Estimates for ideal, clean interfaces

Calculations on Fe(110) bonded to ZrSiO4(101) (zircon type) with ML-r2SCAN+rVV10 (remark: this method failed a lab check: a work of adhesion's change between two substrates) yield a work of separation (WoS) of 1.7 J/m2.

Calculations on a cubic CuI(110)/TiO2(110) (P42/mnm) stack with ML-r2SCAN+rVV10 yield a work of interfacial separation of 0.3 J/m2.

Calculations on CuZn(110) bonded to N-terminated Ta2N(0001) (ε-Fe2N type) with ML-r2SCAN+rVV10 (remark: this method has passed no lab check, and failed one on pairs that react) yield a work of separation (WoS) of 1.8 J/m2.

With ML-r2SCAN+rVV10, we obtain for a Ta2Ni(110)/NdSe(100) stack a work of interfacial separation of 2.6 J/m2.

With ML-r2SCAN+rVV10, we obtain for a Bi3Se4(0001)/Bi2Se3(0001) stack (remark: this method failed a lab check: work of separation) a work of interfacial separation of 0.3 J/m2.

Calculations on Fd-3m ZnGa2O4(100) on P63/mmc AgCoO2(10-10) with ML-r2SCAN+rVV10 yield a work of interfacial separation of 1.1 J/m2.

With ML-r2SCAN+rVV10, we obtain for Fm-3m PrH2(111) on I4/mcm CsN3(110) (remark: this method failed a lab check: work of separation) a work of interfacial separation of 0.1 J/m2.

With ML-r2SCAN+rVV10, we obtain for a BaSnO3(100)/KH(100) stack a work of interfacial separation of 2 J/m2.

Calculations on Pmc21 AlInN2(100) [wurtzite (11-20)] on I4/mmm SrO2(001) with ML-r2SCAN+rVV10 yield a work of interfacial separation of 1 J/m2.

Calculations on Im-3m Li(100) on P63/mmc Ti(10-11) with ML-r2SCAN+rVV10 yield a work of interfacial separation of 1.8 J/m2.

With ML-r2SCAN+rVV10, we obtain for Nb(110) bonded to PbO(001) (litharge type) (remark: this method failed a lab check: a work of adhesion's change between two substrates) a work of separation (WoS) of 0.7 J/m2.

With ML-r2SCAN+rVV10, we obtain for P63/mmc Ti2InN(0001) on P63/mcm Zr5Al3C(0001) a work of interfacial separation of 3.9 J/m2.

With ML-r2SCAN+rVV10, we obtain for a TaO2(101)/ZrIr3(111) stack a work of interfacial separation of 4 J/m2.

Calculations on P42/mnm GeO2(110) on Cmcm NaAlF4(010) with ML-r2SCAN+rVV10 yield a work of interfacial separation of 0.4 J/m2.

Calculations on a Nb3Si2(100)/HfMo2(100) stack with ML-r2SCAN+rVV10 yield a work of interfacial separation of 4.8 J/m2.

With ML-r2SCAN+rVV10, we obtain for a SrTiN2(001)/CaZn2P2(10-11) stack a work of interfacial separation of 1.1 J/m2.

Calculations on a MoB2(10-14)/SnSe(010) (Cmcm) stack with ML-r2SCAN+rVV10 (remark: this method failed a lab check: work of separation) yield a work of interfacial separation of 1 J/m2.

With ML-r2SCAN+rVV10, we obtain for Fm-3m Cu(111) on Pnnm CuSe2(010) a work of interfacial separation of 1.5 J/m2.

Calculations on a ScGe(111)/ZrGe(110) stack with ML-r2SCAN+rVV10 yield a work of interfacial separation of 2 J/m2.

With ML-r2SCAN+rVV10, we obtain for a V(111)/NiSi2(110) stack a work of interfacial separation of 4.1 J/m2.

With ML-r2SCAN+rVV10, we obtain for a Nb6C5(021)/NbB(010) stack a work of interfacial separation of 3.9 J/m2.

With ML-r2SCAN+rVV10, we obtain for P-3m1 Ta2C(01-11) on Im-3m Li(110) a work of interfacial separation of 2.2 J/m2.

With ML-r2SCAN+rVV10, we obtain for Ba(110) bonded to GeO2(100) (rutile structure) (remark: this method failed a lab check: a work of adhesion's change between two substrates) a work of separation (WoS) of 2.1 J/m2.

Calculations on a MgAu(100)/KErTe2(0001) stack with ML-r2SCAN+rVV10 (remark: this method failed a lab check: work of separation) yield a work of interfacial separation of 0.3 J/m2.

With ML-r2SCAN+rVV10, we obtain for C2/m Ta2Te3(20-1) on I4/mmm Sr4As2O(001) (remark: this method failed a lab check: work of separation) a work of interfacial separation of 0.6 J/m2.

With ML-r2SCAN+rVV10, we obtain for a MnAl(001)/BaH2(001) stack (remark: this method failed a lab check: work of separation) a work of interfacial separation of 1.3 J/m2.

With ML-r2SCAN+rVV10, we obtain for a Li2S(111)/MgO(100) stack a work of interfacial separation of 0.5 J/m2.

Calculations on Pm-3m BaMoO3(100) on Fm-3m NaBr(110) with ML-r2SCAN+rVV10 (remark: this method failed a lab check: work of separation) yield a work of interfacial separation of 0.9 J/m2.

Calculations on a Pd16S7(110)/AgInTe2(110) stack with ML-r2SCAN+rVV10 (remark: this method failed a lab check: work of separation) yield a work of interfacial separation of 1.6 J/m2.

Calculations on a Sr2NBr(0001)/Pr2O2Te(101) stack with ML-r2SCAN+rVV10 yield a work of interfacial separation of 0.3 J/m2.

With ML-r2SCAN+rVV10, we obtain for Ir(111) bonded to Ta-terminated Ta2N(0001) (ε-Fe2N type) (remark: this method has passed no lab check, and failed one on pairs that react) a work of separation (WoS) of 6.8 J/m2.

Calculations on CuAu(101) bonded to CaO(001) (rock salt type) with ML-r2SCAN+rVV10 (remark: this method failed a lab check: a work of adhesion's change between two substrates) yield a work of separation (WoS) of 0.9 J/m2.